Estimated by a model fitted to DFT

1. trigonal Ag₂F(101̄0) deposited on orthorhombic KAuO₂(010): ML-estimated r²SCAN+rVV10 (remark: this method failed a lab check: work of separation) work of separation 0.63 J/m²
2. Fm-3m CoSi2(110) on Pna21 CdP2(100): ML-estimated r²SCAN+rVV10 (remark: this method failed a lab check: work of separation) work of separation 1.39 J/m²
3. hexagonal LaCu₂(0001) deposited on tetragonal TiAl(101): ML-estimated r²SCAN+rVV10 work of separation 3.07 J/m²
4. orthorhombic SrZnO₂(001) deposited on CaFe2O4-type SrY₂O₄(100): ML-estimated r²SCAN+rVV10 work of separation 1 J/m²
5. orthorhombic Ag₂SO₄(011) deposited on pyrochlore Gd₂Ti₂O₇(110): ML-estimated r²SCAN+rVV10 work of separation 0.97 J/m²
6. C2/c Cu6Sn5(001) on Fm-3m Cu(111): ML-estimated r²SCAN+rVV10 work of separation 2.41 J/m²
7. Cmmm BiTi8O7(010) on I4/mmm OsAl2(110): ML-estimated r²SCAN+rVV10 (remark: this method failed a lab check: work of separation) work of separation 2.41 J/m²
8. tetragonal TiAl₃(112) deposited on tetragonal NbPd₃(001): ML-estimated r²SCAN+rVV10 work of separation 4.15 J/m²
9. Im-3m Cr(110) on I4mm Pb2ZrTiO6(100) [perovskite (110)]: ML-estimated r²SCAN+rVV10 (remark: this method failed a lab check: work of separation) work of separation 2.54 J/m²
10. C15 YNi₂(111) deposited on trigonal TiS₂(0001): ML-estimated r²SCAN+rVV10 (remark: this method failed a lab check: work of separation) work of separation 2.55 J/m²
11. hexagonal VP(101̄0) deposited on rock-salt TbN(100): ML-estimated r²SCAN+rVV10 (remark: this method failed a lab check: work of separation) work of separation 1.42 J/m²
12. Pnma Ir2Si(001) on Pm-3m KZnF3(100): ML-estimated r²SCAN+rVV10 (remark: this method failed a lab check: work of separation) work of separation 0.82 J/m²
13. C2/m Ni3Sn4(100) on Im-3m Ta(110): ML-estimated r²SCAN+rVV10 work of separation 3.49 J/m²
14. hexagonal C(0001) deposited on hexagonal TiSe(101̄0): ML-estimated r²SCAN+rVV10 work of separation 0.32 J/m²
15. monoclinic ZrTe₃(001) deposited on rhombohedral Ti₈C₅(011̄2): ML-estimated r²SCAN+rVV10 work of separation 1.92 J/m²
16. cubic MgAg(111) deposited on trigonal La₂O₃(011̄1): ML-estimated r²SCAN+rVV10 (remark: this method failed a lab check: work of separation) work of separation 1.07 J/m²
17. Fm-3m ZrN(100) on Pnma LaScO3(100): ML-estimated r²SCAN+rVV10 (remark: this method failed a lab check: work of separation) work of separation 1.78 J/m²
18. monoclinic ScNbO₄(110) deposited on rhombohedral RbLuSe₂(101̄4): ML-estimated r²SCAN+rVV10 work of separation 0.64 J/m²
19. C2/c YNbO4(010) on I4/mmm Ba2ZrO4(110): ML-estimated r²SCAN+rVV10 work of separation 1.35 J/m²
20. cubic YB₁₂(100) deposited on cubic ZrMo₂(100): ML-estimated r²SCAN+rVV10 work of separation 5.73 J/m²
21. body-centered tetragonal In(101) deposited on rhombohedral YI₃(0001): ML-estimated r²SCAN+rVV10 (remark: this method failed a lab check: work of separation) work of separation 0.24 J/m²
22. orthorhombic Mo₂C(111) deposited on spinel ZnAl₂S₄(100): ML-estimated r²SCAN+rVV10 (remark: this method failed a lab check: work of separation) work of separation 2.18 J/m²
23. delafossite PtCoO₂(0001) deposited on cubic Fe₄N(110): ML-estimated r²SCAN+rVV10 work of separation 5.84 J/m²
24. tetragonal V₅Si₃(100) deposited on bcc Mo(110): ML-estimated r²SCAN+rVV10 work of separation 4.78 J/m²